Surrogate-model predictions (not calculations):

[ML-r²SCAN+rVV10] NbSe2(0001) (P63/mmc) on top of MgCu2(100) (Fd-3m) (remark: this method failed a lab check): work of separation = 1.71 J/m²
[ML-r²SCAN+rVV10] CdTe(111)A (F-43m) on top of Ge(110) (Fd-3m) (remark: this method failed a lab check): work of separation = 0.90 J/m²
[ML-r²SCAN+rVV10] I-42m Cu2ZnGeS4(001) on I-42m Cu2CdGeSe4(001) (remark: this method failed a lab check): work of separation = 1.00 J/m²
[ML-r²SCAN+rVV10] MoO2(001) (P42/mnm) on top of Pt(110) (Fm-3m), coincidence cell 3 (remark: this method failed a lab check): work of separation = 2.55 J/m²
[ML-r²SCAN+rVV10] Ca(100) (Fm-3m) on top of Zn2SnO4(001) (Imma) [spinel (100)] (remark: this method failed a lab check): work of separation = 3.36 J/m²
[ML-r²SCAN+rVV10] V(100) (Im-3m) on top of NbBO4(100) (I41/amd) (remark: this method failed a lab check): work of separation = 2.91 J/m²
[ML-r²SCAN+rVV10] NbN(10-10) (P-6m2) on top of Ge(110) (Fd-3m) (remark: this method failed a lab check): work of separation = 1.16 J/m²
[ML-r²SCAN+rVV10] Pbam PbZrO3(001) on Pnma NiSi(001) (remark: this method failed a lab check): work of separation = 1.98 J/m²